Machine-learning estimates, not calculations

| formula | space group | case | theory | remark | result |
|---|---|---|---|---|---|
| HfO2 | Pca21 | Li on Hf's site next to interstitial K | ML-DFT-HSE06 | shallow levels aren't counted | Ec − ε(0/-2) 4.6 eV |
| monoclinic zirconium(IV) oxide | - | Zn(i) diffusion, neutral charge state | surrogate DFT-r2SCAN | - | migration barrier 2.15 eV |